Machine-learning estimates, not calculations

According to estimated HSE06, the Ca_Mo-Te_S complex in 2H-MoS2 (remark: shallow levels aren't counted) has a E(0/-1) − E_VBM of 0.49 eV.
At the estimated HSE06 level, a vacancy left by a missing N atom and K at an interstitial site on neighbouring sites in wurtzite GaN shows a complex binding energy, v_N(0) + K_i(+1) → v_N–K_i(+1) of 0.69 eV.
According to estimated r2SCAN, migration of interstitial yttrium in SiC [F-43m] (3C, charge +3) has a diffusion barrier of 2.87 eV.
According to ML-HSE06, the Mo_Cu-Li_i pair in cuprite Cu2O has a binding energy for E_F pinned at mid-gap of -0.37 eV.
At the ML-predicted HSE06 level, the nearest-neighbour configuration of a single As vacancy and an interstitial Li atom in zinc-blende AlAs (remark: shallow levels aren't counted) shows an energy of the 0/-2 transition above the valence band top of 1.98 eV.
According to ML-estimated r2SCAN, O hopping via vacancies in TiC [Fm-3m] (rock-salt, on Ti's site, paired with a vacancy of Ti) has an activation energy for migration of 5.58 eV.
At the ML-predicted HSE06 level, Ga migration by the interstitial mechanism in ZrSiO4 [I41/amd] (zircon-type, charge +3) shows a migration energy of 0.32 eV.
According to estimated HSE06, the nearest-neighbour pair of Hf at an interstitial site and the La_Hf substitutional defect in HfZrO4 [Pc] (an ordered alloy) has an energy lowering upon pairing, La_Hf(-1) + Hf_i(+1) → La_Hf–Hf_i(0) of 0.59 eV.
At the ML-HSE06 level, a vacant nitrogen site paired with interstitial carbon in wurtzite AlN shows an energy released by the reaction v_N(+1) + C_i(+1) → v_N–C_i(+2) of 1.69 eV.
At the ML-predicted HSE06 level, substitutional Te on the O site paired with a single K interstitial at nearest-neighbour distance in alpha-quartz SiO2 [P3221] (remark: shallow levels aren't counted) shows a +1/-1 thermodynamic level (from VBM) of 6.06 eV.
According to ML-estimated r2SCAN, Zn_Zr–V_Zr pair carrying total charge -6 in tetragonal ZrO2 has a migration barrier of 2.53 eV.
According to ML-predicted HSE06, a complex of carbon in place of one oxygen atom and an O_i interstitial in bixbyite Y2O3 has a binding energy, neutral complex from neutral partners of 5.13 eV.